Estimates, from a fitted model

Students should remember that Ba3MoNb0.95Sb0.05O8.5 (No. 166) has an ML-estimated bulk modulus B of 63 GPa.
Typical ML-estimated forbidden gap of LaPSeSO (No. 129): 2.11 eV
"HfYP2","ML-estimated hardness","1080 HV"
The ML-estimated volume per atom of SnCd4Se6 (room temperature) is 27.2 Å^3.